SrSn₀.₇₅Zr₀.₂₅O₃/LaSc₀.₇₅Ga₀.₂₅O₃, strained to LaScO₃ (001) was studied in an ML model of a dielectric-dependent hybrid+SOC (remark: this method failed a lab check), where its valence-band offset (first layer minus the second layer) equals -0.6 eV. Within an ML model of a dielectric-dependent hybrid+SOC, β-Al₁.₂₅In₀.₅Ga₀.₂₅O₃/β-Ga₂O₃, strained to β-Sc₂O₃ (001) (remark: this method failed a lab check) is found to have a valence-band offset (first layer minus the second layer) of -0.2 eV. Within an ML model of a dielectric-dependent hybrid+SOC, BiGaO₃/Ca₀.₅Ba₀.₅GeO₃, strained to LaScO₃ (001) (remark: this method failed a lab check) is found to have a valence-band offset (first layer minus the second layer) of 0.8 eV. Within an ML model of a dielectric-dependent hybrid+SOC, PbGe₀.₇₅Ti₀.₂₅O₃/Ca₀.₅Ba₀.₅HfO₃, strained to BiAlO₃ (001) (remark: this method failed a lab check) is found to have a valence-band offset (first layer minus the second layer) of 1.2 eV. La0.5Bi0.5Ga0.25Sc0.75O3/BaTiO3 on LaInO3(001) was studied in an ML model of a dielectric-dependent hybrid+SOC (remark: this method failed a lab check), where its valence-band offset (first layer minus the second layer) equals 0.4 eV. Within an ML model of a dielectric-dependent hybrid+SOC, KTaO₃/AgNbO₃, strained to Ba₀.₅Pb₀.₅Zr₀.₅Ge₀.₅O₃ (001) (remark: this method failed a lab check) is found to have a valence-band offset (first layer minus the second layer) of -0.7 eV. Within an ML model of a dielectric-dependent hybrid+SOC, La0.5Y0.5Al0.5Sc0.5O3/Ba0.5Pb0.5Sn0.5Ti0.5O3 on SrSnO3(001) (remark: this method failed a lab check) is found to have a valence-band offset (first layer minus the second layer) of -0.4 eV. Within an ML model of a dielectric-dependent hybrid+SOC, NaSbO₃/SrSnO₃, strained to SrHf₀.₅Ge₀.₅O₃ (001) (remark: this method failed a lab check) is found to have a valence-band offset (first layer minus the second layer) of 0.0 eV. Within an ML model of a dielectric-dependent hybrid+SOC, β-In0.5Ga1.5O3/β-Al1.25Ga0.75O3 on β-Ga2O3(001) (remark: this method failed a lab check) is found to have a valence-band offset (first layer minus the second layer) of 0.3 eV. Within an ML model of a dielectric-dependent hybrid+SOC, PbSnO₃/Na₀.₅K₀.₅TaO₃, strained to SrSnO₃ (001) (remark: this method failed a lab check) is found to have a valence-band offset (first layer minus the second layer) of 0.5 eV. Within an ML model of a dielectric-dependent hybrid+SOC, BiSc₀.₅Al₀.₅O₃/KTaO₃, strained to SrHfO₃ (001) (remark: this method failed a lab check) is found to have a valence-band offset (first layer minus the second layer) of 0.4 eV. β-AlGa₀.₅In₀.₅O₃/β-Al₀.₇₅In₀.₅Ga₀.₇₅O₃, strained to β-Ga₂O₃ (001) was studied in an ML model of a dielectric-dependent hybrid+SOC (remark: this method failed a lab check), where its valence-band offset (first layer minus the second layer) equals -0.1 eV. Within an ML model of a dielectric-dependent hybrid+SOC, LaLu₀.₇₅Al₀.₂₅O₃/SrTiO₃, strained to PbHfO₃ (001) (remark: this method failed a lab check) is found to have a valence-band offset (first layer minus the second layer) of -0.1 eV. Within an ML model of a dielectric-dependent hybrid+SOC, β-Al1.5Ga0.5O3/β-Al0.75In0.25GaO3 on β-Ga2O3(001) (remark: this method failed a lab check) is found to have a valence-band offset (first layer minus the second layer) of -0.2 eV. LaSc₀.₂₅Al₀.₇₅O₃/BiSc₀.₇₅Ga₀.₂₅O₃, strained to SrTiO₃ (001) was studied in an ML model of a dielectric-dependent hybrid+SOC (remark: this method failed a lab check), where its valence-band offset (first layer minus the second layer) equals -1.1 eV. PbTiO3/KNbO3 on PrScO3(001) was studied in an ML model of a dielectric-dependent hybrid+SOC (remark: this method failed a lab check), where its valence-band offset (first layer minus the second layer) equals 0.9 eV. AgNbO₃/La₀.₅Bi₀.₅Sc₀.₅In₀.₅O₃, strained to SrSn₀.₅Ti₀.₅O₃ (001) was studied in an ML model of a dielectric-dependent hybrid+SOC (remark: this method failed a lab check), where its valence-band offset (first layer minus the second layer) equals 0.1 eV. AgTaO₃/KTaO₃, strained to KNbO₃ (001) was studied in an ML model of a dielectric-dependent hybrid+SOC (remark: this method failed a lab check), where its valence-band offset (first layer minus the second layer) equals 0.6 eV. Within an ML model of a dielectric-dependent hybrid+SOC, AgNbO₃/Ca₀.₅Sr₀.₅TiO₃, strained to SrTiO₃ (001) (remark: this method failed a lab check) is found to have a valence-band offset (first layer minus the second layer) of 0.7 eV. Within an ML model of a dielectric-dependent hybrid+SOC, Ba₀.₅Sr₀.₅Sn₀.₅Ti₀.₅O₃/AgTaO₃, strained to PrScO₃ (001) (remark: this method failed a lab check) is found to have a valence-band offset (first layer minus the second layer) of -0.8 eV. Within an ML model of a dielectric-dependent hybrid+SOC, NaNbO3/Ca0.5Pb0.5Sn0.5Ti0.5O3 on SrGeO3(001) (remark: this method failed a lab check) is found to have a valence-band offset (first layer minus the second layer) of -1.4 eV. NaSbO₃/LaSc₀.₅Al₀.₅O₃, strained to LaAlO₃ (001) was studied in an ML model of a dielectric-dependent hybrid+SOC (remark: this method failed a lab check), where its valence-band offset (first layer minus the second layer) equals -1.0 eV. β-Al0.25Ga1.75O3/β-Al1.25In0.25Ga0.5O3 on β-Al1.25Ga0.75O3(001) was studied in an ML model of a dielectric-dependent hybrid+SOC (remark: this method failed a lab check), where its valence-band offset (first layer minus the second layer) equals 0.2 eV. Within an ML model of a dielectric-dependent hybrid+SOC, SrZr0.5Hf0.5O3/Sr0.5Pb0.5TiO3 on YInO3(001) (remark: this method failed a lab check) is found to have a valence-band offset (first layer minus the second layer) of -1.5 eV. Within an ML model of a dielectric-dependent hybrid+SOC, LaGaO₃/LaScO₃, strained to K₀.₅Ag₀.₅TaO₃ (001) (remark: this method failed a lab check) is found to have a valence-band offset (first layer minus the second layer) of 0.0 eV. Within an ML model of a dielectric-dependent hybrid+SOC, AgNbO₃/YLuO₃, strained to SrTiO₃ (001) (remark: this method failed a lab check) is found to have a valence-band offset (first layer minus the second layer) of 0.4 eV. KSb₀.₅Nb₀.₅O₃/Ca₀.₅Ba₀.₅HfO₃, strained to SrZr₀.₅Ti₀.₅O₃ (001) was studied in an ML model of a dielectric-dependent hybrid+SOC (remark: this method failed a lab check), where its valence-band offset (first layer minus the second layer) equals 0.0 eV. Pb₀.₅Ca₀.₅HfO₃/SrHf₀.₂₅Zr₀.₇₅O₃, strained to Na₀.₅Ag₀.₅SbO₃ (001) was studied in an ML model of a dielectric-dependent hybrid+SOC (remark: this method failed a lab check), where its valence-band offset (first layer minus the second layer) equals 1.6 eV. Within an ML model of a dielectric-dependent hybrid+SOC, KTaO₃/SrGe₀.₂₅Zr₀.₇₅O₃, strained to PrScO₃ (001) (remark: this method failed a lab check) is found to have a valence-band offset (first layer minus the second layer) of 0.3 eV. Pb₀.₅Sr₀.₅TiO₃/CaTiO₃, strained to K₀.₅Ag₀.₅Ta₀.₇₅Sb₀.₂₅O₃ (001) was studied in an ML model of a dielectric-dependent hybrid+SOC (remark: this method failed a lab check), where its valence-band offset (first layer minus the second layer) equals 1.0 eV. Within an ML model of a dielectric-dependent hybrid+SOC, PbHfO₃/K₀.₅Na₀.₅Ta₀.₅Sb₀.₅O₃, strained to KTaO₃ (001) (remark: this method failed a lab check) is found to have a valence-band offset (first layer minus the second layer) of 1.2 eV. β-Al1.5In0.5O3/β-Al1.25In0.5Ga0.25O3 on β-Al0.5In0.25Ga1.25O3(001) was studied in an ML model of a dielectric-dependent hybrid+SOC (remark: this method failed a lab check), where its valence-band offset (first layer minus the second layer) equals -0.1 eV.